| compound | space group | case | theory | remark | result |
|---|---|---|---|---|---|
| Li8ZrTi3S12 | C2/m | (100) surface | ML-r2SCAN+rVV10 | - | γ_surf 0.48 J/m² |
| tetragonal ordered Ga₀.₅Al₀.₅Se | I4/mcm, No. 140 | Ga_Al + Al_Ga antisite pair, charge: 0 | ML-r²SCAN | - | energy cost of swapping two nearby atoms 1.00 eV |
| Ti₅Te₄(110)/cubic LaAlO₃(110) Schottky contact | - | - | ML-r2SCAN+rVV10 with HSE06 band edges | this method failed a lab check | n-type Schottky barrier height 0.47 eV |
| amorphous As23Ge18Ga5Se54 | - | - | ML-r2SCAN with HSE06's shift | a learned potential made the glass; this method failed a lab check | predicted optical band gap E_g from the Tauc plot 1.43 eV |